{"compound": "film of tetragonal Ti2N(111) on tetragonal CuInSe2(103)", "method": "ML-r2SCAN+rVV10", "interfacial dipole shift [eV]": -0.54}
{"compound": "P42/mnm ZnF2(110) on P-1 Ca2V2O7(101)", "method": "ML-r2SCAN+rVV10", "interfacial dipole shift [eV]": 1.37}
{"compound": "film of cubic SiC2N4(111) on monoclinic ScNbO4(010)", "method": "ML-r2SCAN+rVV10", "interfacial dipole shift [eV]": 0.30}
{"compound": "film of cubic InAs(110) on InSe(0001) [P63/mmc]", "method": "ML-r2SCAN+rVV10", "interfacial dipole shift [eV]": 0.01}
{"compound": "R-3m Bi2Te2S(0001) on P3121 AlPO4(10-10)", "method": "ML-r2SCAN+rVV10", "interfacial dipole shift [eV]": -0.60}
{"compound": "film of α-Mg3Sb2(0001) on monoclinic SrSiO3(10-1)", "method": "ML-r2SCAN+rVV10", "interfacial dipole shift [eV]": 0.54}
{"compound": "film of hexagonal LaSeF(10-10) on cubic AlAs(100)", "method": "ML-r2SCAN+rVV10", "interfacial dipole shift [eV]": -1.33}
{"compound": "film of rhombohedral YOF(0001) on tetragonal Sr3SiO5(101)", "method": "ML-r2SCAN+rVV10", "interfacial dipole shift [eV]": 0.49}
{"compound": "Fm-3m BaO(100) on Fm-3m GeTe(110)", "method": "ML-r2SCAN+rVV10", "interfacial dipole shift [eV]": -2.06}
{"compound": "film of cubic CdS(110) on rhombohedral Ga3PO7(11-20)", "method": "ML-r2SCAN+rVV10", "interfacial dipole shift [eV]": -0.69}
{"compound": "film of cubic Ir(110) on triclinic HfZrO4(001) [baddeleyite (001)]", "method": "ML-r2SCAN+rVV10", "interfacial dipole shift [eV]": 0.13}
{"compound": "film of orthorhombic BaAu2P4(001) on cubic Lu2Ti2O7(100)", "method": "ML-r2SCAN+rVV10", "interfacial dipole shift [eV]": 0.54}
{"compound": "film of C15 ScNi2(100) on rhombohedral KLaO2(10-14)", "method": "ML-r2SCAN+rVV10", "interfacial dipole shift [eV]": 3.04}
{"compound": "P42/mnm MgSb2O6(001) on R-3m BaGeF6(11-20)", "method": "ML-r2SCAN+rVV10", "interfacial dipole shift [eV]": 0.81}
{"compound": "film of fcc Au(111) on hexagonal CaAgAs(0001)", "method": "ML-r2SCAN+rVV10", "interfacial dipole shift [eV]": 2.46}
{"compound": "film of hexagonal SrAs(10-10) on cubic InSb(111)A", "method": "ML-r2SCAN+rVV10", "interfacial dipole shift [eV]": -1.31}
{"compound": "film of hexagonal ZrB2(0001) on cubic Y2Ti2O7(110)", "method": "ML-r2SCAN+rVV10", "interfacial dipole shift [eV]": 1.39}
{"compound": "film of cubic GaSb(110) on monoclinic As2Te3(001)", "method": "ML-r2SCAN+rVV10", "interfacial dipole shift [eV]": 0.09}
{"compound": "film of cubic InSb(110) on rocksaline MgMoN2(0001)", "method": "ML-r2SCAN+rVV10", "interfacial dipole shift [eV]": 1.04}
{"compound": "film of tetragonal HfSiS(001) on sillenite Bi12SiO20(100)", "method": "ML-r2SCAN+rVV10", "interfacial dipole shift [eV]": 0.90}
{"compound": "P-4m2 AlGaAs2(112) [zincblende (110)] on Ia-3 Gd2O3(110)", "method": "ML-r2SCAN+rVV10", "interfacial dipole shift [eV]": 2.71}
{"compound": "film of orthorhombic PtSi(011) on orthorhombic BaTiO3(100)", "method": "ML-r2SCAN+rVV10", "interfacial dipole shift [eV]": 0.97}
{"compound": "film of trigonal BiPO4(10-10) on cubic Si(100)", "method": "ML-r2SCAN+rVV10", "interfacial dipole shift [eV]": 0.45}
{"compound": "film of monoclinic Bi2In4S9(001) on rhombohedral RbLaO2(10-14)", "method": "ML-r2SCAN+rVV10", "interfacial dipole shift [eV]": 2.42}